ML-HSE06 gives vanadium substituting for silver in Cu2AgPS4 (No. 31) (remark: further charges may be stable) a (0/-) acceptor level above the valence band of 1.98 eV.
ML-r2SCAN with HSE06 band edges gives a hydrogen interstitial in platinum(IV) oxide (No. 20) (remark: further charges may be stable) a (0/-) acceptor level above the valence band of 2.13 eV.
ML-HSE06 gives a vacancy on the selenium sublattice in PaCs2Se3 (No. 63) (remark: further charges may be stable) a (0/-) acceptor level above the valence band of 2.15 eV.
ML-HSE06 gives radium substituting for fluorine in AlIF6 (No. 4) (remark: further charges may be stable) a (0/-) acceptor level above the valence band of 3.41 eV.
ML-r2SCAN+rVV10 with HSE06 band edges gives tin substituting for antimony in CsSbSe2 (No. 61) (remark: further charges may be stable) a (0/-) acceptor level above the valence band of 0.71 eV.
ML-r2SCAN+rVV10 with HSE06 band edges gives nitrogen substituting for selenium in Rb3GeCsSe7 (No. 2) (remark: further charges may be stable) a (0/-) acceptor level above the valence band of 1.51 eV.
ML-HSE06 predicts that Sc vacancy in Ag2ScGaSe4 (I-4) (remark: further charges may be stable) has a (0/-) acceptor level above the valence band of 0.75 eV.
ML-HSE06 gives nitrogen on the lutetium site in Lu17O21N3 (No. 158) (remark: further charges may be stable) a (0/-) acceptor level above the valence band of 2.04 eV.
ML-HSE06 predicts that neodymium substituting for calcium in orthorhombic potassium calcium fluoride (No. 62) (remark: further charges may be stable; 4f levels left out) has a (0/-) acceptor level above the valence band of 8.65 eV.
ML-HSE06 gives a vacancy on the niobium sublattice in Pt3Nb2Se8 (No. 55) (remark: further charges may be stable) a (0/-) acceptor level above the valence band of 0.71 eV.
ML-HSE06 predicts that magnesium substituting for bismuth in BiCdAsTe (No. 160) (remark: further charges may be stable) has a (0/-) acceptor level above the valence band of 0.01 eV.
ML-DD-RSH-CAM gives Tl on Sr's site in SrTl2GeS4 (P3121) (remark: further charges may be stable) a (0/-) acceptor level above the valence band of 0.62 eV.